A fitted model's guesses for possibly hypothetical materials (not calculations):

We ran ML-PBEsol on MgMnCl3 (space group R-3) and found that its magnetisation μ0M is 0.002 T. When LaAl2Ga5Pt3Au4 (space group Cmmm) is calculated with ML-r2SCAN, the bandwidth of hyperbolic dispersion is 0.000 eV. When Pd7Y3 (space group C2/m) is calculated with ML-r2SCAN, the reflectance at 633 nm is 50.2 %. When Ti7Pd (space group I4/mmm) is calculated with ML-r2SCAN, the ωp,max is 2.74 eV. We ran ML-r2SCAN on Ti2Ni2AlBi (space group I-42d) and found that its electronic band gap at the r2SCAN level without SOC is 0.58 eV. When Ca6Bi2NS (space group Fm-3m) is calculated with ML-r²SCAN+rVV10, the lowest volume plasmon energy Ep is 7.0 eV. We ran ML-r²SCAN+U on Li9Fe10Si2Ni8S24O12 (space group I-4) and found that its magnetisation μ0M is 0.053 T. We ran ML-r2SCAN on ScNi4Au (space group F-43m) and found that its θD is 410 K. We ran ML-r²SCAN+rVV10 and r²SCAN on Al2Te5 (space group Cmc21) and found that its longitudinal piezoelectric e constant maximised over direction is 1.07 C/m2. When CuPN2 (space group I-42d) is calculated with ML-r²SCAN+SOC, the bandgap (r2SCAN, SOC included) is 1.93 eV. We ran ML-r2SCAN on Mg2SrFeN3 (space group C2/m) and found that its magnetisation μ0M is 0.000 T. When C2S (Ca2SiO4) (space group I4/mmm) is calculated with ML-r2SCAN, the c-axis hole effective mass is 1.57 m0. We ran ML-r2SCAN on Sc2AsCl3 (space group Ibam) and found that its θD is 267 K. When Te incorporated on the O sublattice (TeO) in AgSiSbO5 (space group C2/c) is calculated with ML-DD-RSH-CAM (remark: further charges may be stable), the donor level (+1/0) below Ec is 2.03 eV. We ran ML-r2SCAN on UPt2P2 (space group P-3m1) and found that its magnetisation μ0M is 0.003 T. We ran ML-r²SCAN and r²SCAN+rVV10 on AgOTf (AgCSO3F3) (space group R-3) and found that its electronic zero-frequency reflectivity R(0) is 0.0471. We ran ML-r²SCAN+rVV10 on Zn3Sb4 (space group C2/m) and found that its reflectance at 550 nm is 63.6 %. We ran ML-r²SCAN+rVV10 on sodium tellurate dihydrate (Na2H4TeO6) (space group C2/m) and found that its volume per atom is 10.07 Å^3/atom. When In4Cu3Pd5WC (space group P4/mmm) is calculated with ML-r2SCAN, the magnetisation μ0M is 0.020 T. When C15H10Cl2O (space group P-1) is calculated with ML-r²SCAN+rVV10 shifted to the HSE06 gap, the n(0) is 1.88. We ran ML-r²SCAN+rVV10 on Cs2ReI5Br (space group I4mm) and found that its energy difference between the first and second conduction bands is 0.22 eV. We ran ML-r2SCAN on gallium trihydride (GaH3) (space group R-3c) and found that its hole polaron binding energy is 146 meV. We ran ML-r²SCAN+U on Bi2CdRuO6 (space group P21/c) and found that its maximum spin moment within an atomic sphere is 1.23 μB. When Ta10MnAlFeMo8 (space group Pmm2) is calculated with ML-r2SCAN, the Weiss temperature θW is 210 K. When Cs2H2Cl3F (space group Fmm2) is calculated with ML-r²SCAN+rVV10, the hole density-of-states effective mass is 6.3 m0. When NbNiRuGa (space group Pmna) is calculated with ML-r2SCAN, the electronic density of states at the Fermi level N(EF) is 0.163 per eV per atom. When the Co(0001)/Co-terminated CoSi(111) (FeSi type) interface is calculated with ML-r²SCAN+rVV10, the equilibrium interfacial distance d0 is 1.56 Å. We ran ML-r2SCAN on NiSrCr2O8 (space group R-3) and found that its hole density-of-states effective mass is 6.9 m0. When Na9Sr3Sc2UB3P12 (space group Pmm2) is calculated with ML-r²SCAN+rVV10, the hole density-of-states effective mass is 2.60 m0. We ran ML-r²SCAN+rVV10 with HSE06 band edges on a hexagonal Ti(0001) contact to trigonal SrSb2O6(11-20) (remark: this method failed a lab check) and found that its p-type Schottky barrier is 4.38 eV. When Mn4Al4BC3O16 (space group P21) is calculated with ML-r²SCAN+U, the magnetisation μ0M is 0.006 T. We ran ML-r²SCAN+rVV10 on CaPbCl4 (space group C2/m) and found that its energy separation between the two highest valence bands is 0.693 eV.